(HfO2)0.883(Al2O3)0.073(In2O3)0.045 glass / ML-r2SCAN (remark: a learned potential made the glass) / static dielectric constant ε_0 17.7
amorphous Ga40Si34W26 oxide / ML-r2SCAN (remark: a learned potential made the glass) / static dielectric constant ε_0 6.73
(SnO2)0.802(Nb2O5)0.102(Al2O3)0.048(Y2O3)0.048 glass / ML-r2SCAN (remark: a learned potential made the glass) / static dielectric constant ε_0 15.6
amorphous Sr69Hf25Ti6 oxide / ML-r2SCAN (remark: a learned potential made the glass) / static dielectric constant ε_0 14.4
amorphous Hf46Si19Mg19Al16 oxide / ML-r2SCAN (remark: a learned potential made the glass) / static dielectric constant ε_0 12.5
amorphous Al51H42Sc7 oxynitride with 15% N / ML-r2SCAN (remark: a learned potential made the glass) / static dielectric constant ε_0 8.4
amorphous Y93Mo7 oxide / ML-r2SCAN (remark: a learned potential made the glass) / static dielectric constant ε_0 18.9
(Al2O3)0.786(MgO)0.214 glass / ML-r2SCAN (remark: a learned potential made the glass) / static dielectric constant ε_0 8.6
amorphous Sb20Zn21Se59 / ML-r2SCAN (remark: a learned potential made the glass) / static dielectric constant ε_0 19.2
amorphous La49Ti39Al12 oxide / ML-r2SCAN (remark: a learned potential made the glass) / static dielectric constant ε_0 22.3
(Al2O3)0.521(Ta2O5)0.188(HfO2)0.291 glass / ML-r2SCAN (remark: a learned potential made the glass) / static dielectric constant ε_0 12.5
amorphous Sb62Ga25Zn13 oxide / ML-r2SCAN (remark: a learned potential made the glass) / static dielectric constant ε_0 13.8
Zr0.63Al0.3Sr0.07O1.339N0.294 glass / ML-r2SCAN (remark: a learned potential made the glass) / static dielectric constant ε_0 19.7
Hf0.4Al0.35Zr0.25O1.614N0.14 glass / ML-r2SCAN (remark: a learned potential made the glass) / static dielectric constant ε_0 17.5
SiO1.825N0.117 glass / ML-r2SCAN (remark: a learned potential made the glass) / static dielectric constant ε_0 4.05
Al0.67B0.33O1.327N0.115 glass / ML-r2SCAN (remark: a learned potential made the glass) / static dielectric constant ε_0 7.09
(ZnO)0.36(SnO2)0.303(In2O3)0.124(BaO)0.213 glass / ML-r2SCAN (remark: a learned potential made the glass) / static dielectric constant ε_0 14.3
Fe49Ga7As44 glass (at.%) / ML-r2SCAN (remark: a learned potential made the glass) / static dielectric constant ε_0 17.4
(In2O3)0.55(SnO2)0.357(GeO2)0.093 glass / ML-r2SCAN (remark: a learned potential made the glass) / static dielectric constant ε_0 15.5
(Al2O3)0.874(Ta2O5)0.068(HfO2)0.058 glass / ML-r2SCAN (remark: a learned potential made the glass) / static dielectric constant ε_0 9.6
(Y2O3)0.288(Ga2O3)0.227(ZnO)0.318(SiO2)0.167 glass / ML-r2SCAN (remark: a learned potential made the glass) / static dielectric constant ε_0 13.8
(ZrO2)0.462(Y2O3)0.183(HfO2)0.355 glass / ML-r2SCAN (remark: a learned potential made the glass) / static dielectric constant ε_0 21.2
amorphous Ta51Zr38Nb11 oxide / ML-r2SCAN (remark: a learned potential made the glass) / static dielectric constant ε_0 20.7
(HfO2)0.851(Nb2O5)0.149 glass / ML-r2SCAN (remark: a learned potential made the glass) / static dielectric constant ε_0 20.2